{"compound": "Sr4NiO5", "space_group": "No. 12", "method": "ML-DFT (r2SCAN)", "E_form [eV/atom]": -2.56}
{"compound": "Ba2Re6S11", "space_group": "No. 5", "method": "ML-DFT (r2SCAN)", "E_form [eV/atom]": -1.06}
{"compound": "Zr12Ga4N9La6", "space_group": "No. 1", "method": "ML-DFT (r2SCAN)", "E_form [eV/atom]": -1.28}
{"compound": "Sr2FeCrO5", "space_group": "No. 194", "method": "ML-r²SCAN+U", "E_form [eV/atom]": -2.60}